Estimates, from a fitted model

For each compound: ML-estimated enthalpy of formation [eV per atom]; ML-estimated Knoop hardness [GPa]
Tl2Sb: -0.05 0.79
V5.5Mo7.5 (R-3m): -0.11 5.2
HfCd: -0.13 1.54
SCl3: -0.34 0.57
Yb2SnBr8: -1.7 0.84
K9ScN4: -0.22 1.43
Cs2SnFeS4 (I-42m): -1.0 1.47
K9Ca6Sb4As3: -0.8 1.56
Pd8Al: -0.29 1.92
Li2CuBr4: -1.2 0.91
Cr2.85O0.15N1.95: -0.63 16.4
ErI: -1.1 1.34
K2TiI6: -1.2 0.71
Sr3AsN: -1.1 3.77
Ba7Eu3Hf6P2O19: -3.3 8.8
Ba5Bi3: -1.1 1.16
Sr3N2: -0.70 3.45
Sr2O(SO4): -2.7 3.50
HoFeS3: -1.4 3.40
V0.97Sb1.98Bi0.02 (I4/mcm): -0.16 3.43
FeAg2SnO4: -1.2 3.82
IrAl2 (Pbca): -0.8 9.6
Tm4V2O11: -3.4 7.6
Cu0.92Ni1.9458Fe0.1242S4: -0.42 3.46
LaDyO3: -3.8 6.6
Ir0.86Co0.14O2: -0.9 14.7
Cs2LiLuCl6: -2.5 0.89
SeF6: -1.6 0.95
GeRe3 (Pm-3n): 0.09 10.0
CsLu2: 0.07 0.81
CaAs2F12: -2.6 1.47
PRhNF5: -1.9 4.74